Estimated by a model fitted to DFT

BaAg$_5$ (10-10) on top of Ca$_4$As$_2$O (001) was studied in estimated r²SCAN+rVV10 (remark: this method failed a lab check: work of separation), where its work of separation (WoS) equals 0.99 J/m².